ML-r2SCAN gives YNi2Zn (space group R-3m, rhombohedral) a real permittivity ε′ at 633 nm of -6.